Estimates for ideal, clean interfaces

Formula & Method & Interfacial work of separation [J m⁻²] \\
\hline
Fd-3m ZnCr2O4(100) on I-4 Cu2ZnGeTe4(001) & estimated r2SCAN+rVV10 & 1.21 \\
TiSi2(010) (Fddd)/Al(110) & estimated r2SCAN+rVV10 & 2.37 \\